# Neural-network predictions (not first-principles results)

[ML-r2SCAN+rVV10] amorphous Ge52Ti26Te18Nb4 oxide (remark: a learned potential made the glass): formation energy per atom = -2.0 eV atom⁻¹
[ML-r2SCAN+rVV10] In-Zn-Te-O glass (cation ratio In:Zn:Te = 60:21:19) (remark: a learned potential made the glass): formation energy per atom = -1.7 eV atom⁻¹
[ML-r2SCAN+rVV10] Sr₂₆.₆Si₁₉.₃O₃₁.₉N₂₂.₂ glass (remark: a learned potential made the glass): formation energy per atom = -2.4 eV atom⁻¹
[ML-r2SCAN+rVV10] Al-Si-Zn-Ti-O glass (cation ratio Al:Si:Zn:Ti = 43:22:18:17) (remark: a learned potential made the glass): formation energy per atom = -2.9 eV atom⁻¹
[ML-r2SCAN+rVV10] Si₃₂Sr₉O₃₀.₆N₂₈.₃ glass (remark: a learned potential made the glass): formation energy per atom = -2.1 eV atom⁻¹
[ML-DFT (r2SCAN)] amorphous Fe82P16Cr2 (remark: a learned potential made the glass): formation energy per atom = -0.1 eV atom⁻¹
[ML-r2SCAN+rVV10] Si₂₄.₉Al₁₅.₃Y₃.₅O₁₃N₄₃.₄ glass (remark: a learned potential made the glass): formation energy per atom = -1.6 eV atom⁻¹
[ML-r2SCAN+rVV10] (Te₀.₈₅Si₀.₁₅)O₂ glass (remark: a learned potential made the glass): formation energy per atom = -1.3 eV atom⁻¹